# Machine-learning estimates for real and hypothetical materials (not simulated directly)

## Ca3TiP2WO13 [Pm]
ML-r2SCAN results
remark: without LO-TO splitting
highest Γ-point phonon frequency: 1121 cm-1

## Pm-3m LaPb3 (110)/Im-3m W (110) interface
ML-r²SCAN+rVV10 results
remark: this method failed a lab check
interfacial work of separation: 2.50 J/m²

## Sr4Ti4Te9Se3 [P-1]
ML-r2SCAN results
directionally averaged lattice thermal conductivity κl at room temperature for a monoisotopic composition (Peierls–Boltzmann equation, r2SCAN): 0.67 W/m-K

## C14H10ClNO3S [P-1]
ML-r²SCAN+rVV10 results
formation energy: -0.15 eV atom⁻¹

## fcc Rh, isolated In solute atom
ML-r2SCAN results
dissolution energy from the elemental solute: -0.41 eV

## ScAu6In [Pmm2]
ML-r2SCAN results
G-modulus: 27.5 GPa

## a-(Si0.94Hf0.06)O2
an ML model of a learned potential results
density: 2.44 g/cc

## Rb3NaU3S8 [R-3m]
ML-r²SCAN+rVV10 results
G-modulus: 19.4 GPa

## Ba6In2O9 [I4/m]
ML-r2SCAN results
formation energy: -2.50 eV atom⁻¹

## NaPS2 [P21/c]
ML-r2SCAN results
static relative permittivity: 7.0

## CuAl/diamond (110) interface
ML-r2SCAN results
interface energy E_int: 3.83 J/m²

## Mg4Ti3SeO13 [R3m], neutral O monovacancy (VO), under oxygen-rich conditions
ML-r²SCAN+U results
defect formation energy: 1.31 eV

## Y2SnSe2 [P4/nmm]
ML-r2SCAN results
ħω_p: 4.00 eV

## TlSrAlF6 [Imma]
ML-r2SCAN results
formation energy: -3.58 eV atom⁻¹

## Mg2InNbN4 [Pmn21]
ML-r2SCAN results
electron band mass: 0.59 m0

## Mo4NiMg3 [Pmm2]
ML-r2SCAN results
predicted energy band gap: 0.00 eV